Estimated by a model fitted to DFT

According to ML-predicted r2SCAN+rVV10, silver(111) bonded to Mg-terminated potassium magnesium fluoride (001) (cubic perovskite type) (remark: this method failed a lab check: a work of adhesion's change between two substrates) has a work of separation of 0.45 J/m².
At the ML-predicted r2SCAN+rVV10 level, V₂B₃(010) (Cmcm)/CaMgC₂O₆(213̄4) (R3̄) (remark: this method failed a lab check: work of separation) shows a work of separation of 1.24 J/m².
According to ML-predicted r2SCAN+rVV10, YbPd(110) (Pm3̄m)/LaPt₂(110) (Fd3̄m) has a work of separation of 2.51 J/m².
At the ML-predicted r2SCAN+rVV10 level, titanium(0001) bonded to zirconium silicate (101) (zircon type) (remark: this method failed a lab check: a work of adhesion's change between two substrates) shows a work of separation of 2.48 J/m².
At the ML-predicted r2SCAN+rVV10 level, titanium monoboride (101) (Pnma)/SrMg(100) (Pm3̄m) shows a work of separation of 2.45 J/m².
At the ML-predicted r2SCAN+rVV10 level, iridium(110) (Fm3̄m)/potassium iodide (100) (Fm3̄m) (remark: this method failed a lab check: work of separation) shows a work of separation of 0.73 J/m².
At the ML-predicted r2SCAN+rVV10 level, LuNiSb(100) (F4̄3m)/sodium bromide (100) (Fm3̄m) shows a work of separation of 0.9 J/m².
According to ML-predicted r2SCAN+rVV10, indium phosphide (110) (F4̄3m)/Cu₂CdSiTe₄(001) (I4̄2m) has a work of separation of 0.56 J/m².